Estimated by a model fitted to DFT

1. rhombohedral Bi3Se4(0001) covered by hexagonal PdTe(0001): ML-estimated r²SCAN+rVV10 ideal work of separation 0.75 J/m²
2. tetragonal V3B2(100) covered by cubic Co2MnSi(110): ML-estimated r²SCAN+rVV10 ideal work of separation 4.69 J/m²